Approximate values: calculated results with some random noise added.

In the approximate HSE06 description of the Zr-Zr pair (Zr$_{Al}$–Zr$_{Al}$) in alpha-Al$_{2}$O$_{3}$, the transition level above valence band (+1/0) is about 5.5 eV.
Density functional theory with approximate HSE06 + SOC puts the hole barrier from the first layer into the second for Si0.21875Ge0.78125/Si0.40625Ge0.59375 on Ge(001) at about 0.19 eV.
According to approximate r²SCAN, the conduction band offset (Ge less Si) for the junction formed by a layer of Ge on (111)-oriented Si equals about 0.24 eV.
If approximate r²SCAN is used for Se in place of P at the interface of In0.5Al0.5P on In0.5Ga0.5P(001) (0.78×10¹⁴ per cm²), the resulting segregation energy (from the interior of In0.5Ga0.5P) is about 0.13 eV.
If approximate r²SCAN is used for the Ge-N pair (Ge$_{La}$–N$_{O}$) in A-La$_{2}$O$_{3}$ (remark: Ge_La–N_O(+5) may not be converged), the resulting transition level above valence band (+5/+3) is about 0.74 eV.
The approximate r²SCAN number for the partition energy (inside Si less inside Si0.75Ge0.25) of substitutional Te on Ge or Si sites at the Si/Si$_{0.75}$Ge$_{0.25}$(001) heterointerface (impurity sheet density 1.66×10¹⁴ cm⁻²) (remark: the alloy is an ordered stand-in) is 0.0 eV.
This section concerns the O-vacancy pair (O$_{C}$–V$_{C}$) in 4H-SiC, whose binding energy (positive if they attract) (O_C(0) + v_C(-1) → O_C–v_C(-1)) in approximate r²SCAN is about 2.28 eV.
Density functional theory with approximate HSE06 puts the binding energy (positive if they attract) (Al_Zr(-1) + F_i(-1) → Al_Zr–F_i(-2)) for the Al-F pair (Al$_{Zr}$–F$_{i}$) in monoclinic ZrO$_{2}$ (remark: Al_Zr–F_i can rearrange into a lower defect; F_i can rearrange into a lower defect) at about 0.03 eV.
With approximate r²SCAN, the activation energy of diffusion for Co migration by the vacancy mechanism in Ir (Fm-3m, fcc, on Ir's site, paired with a vacancy of Ir) is about 3.88 eV.
Result for the C-P pair (C$_{O}$–P$_{Si}$) in quartz (SiO$_{2}$) (P3$_{2}$21), approximate HSE06 level, binding energy (positive if they attract) (between neutral defects): 4.41 eV.
